Estimates for ideal, clean interfaces

ML-r2SCAN+rVV10 run on rock-salt ThGe(100)/tetragonal AlGaAs2(100) [zincblende (110)] interface (remark: this method failed a lab check: work of separation) finished: W_sep = 1.2 J/m²
ML-r2SCAN+rVV10 run on Pm-3m MgAu(111) on P6/mmm NbAu2(11-20) finished: W_sep = 2.6 J/m²
ML-r2SCAN+rVV10 run on cubic Co2MnSi(111)/tetragonal MoSi2(110) interface finished: W_sep = 4 J/m²
ML-r2SCAN+rVV10 run on cubic MgPd(110)/cubic RbI(110) interface (remark: this method failed a lab check: work of separation) finished: W_sep = 0.4 J/m²
ML-r2SCAN+rVV10 run on P-4m2 Si3Ge(210) [diamond structure (310)] on P4/nmm BiOI(001) finished: W_sep = 0.4 J/m²
ML-r2SCAN+rVV10 run on Im-3m W(100) on Cmcm Fe3Al2Si4(010) finished: W_sep = 4.8 J/m²
ML-r2SCAN+rVV10 run on B1 KI(100)/cubic MgSe(100) interface finished: W_sep = 0.2 J/m²
ML-r2SCAN+rVV10 run on hexagonal Ti(0001)/tetragonal InGaP2(100) [zincblende (110)] interface (remark: this method failed a lab check: work of separation) finished: W_sep = 3 J/m²